Machine-learning estimates, not calculations

MgCu2-type NdPt₂(100)/cubic SrPd₂(100) interface by surrogate r2SCAN+rVV10 → ideal work of separation 3.4 J/m²
Ni(001) on Ga2O3(11−20) (corundum structure) by surrogate r2SCAN+rVV10 (remark: this method failed a lab check: a work of adhesion's change between two substrates) → ideal work of separation 2 J/m²
cubic TiC(100)/cubic CoSi(110) interface by surrogate r2SCAN+rVV10 → ideal work of separation 2.6 J/m²
orthorhombic ScSi(010)/orthorhombic Ru₅Si₃(110) interface by surrogate r2SCAN+rVV10 → ideal work of separation 4.2 J/m²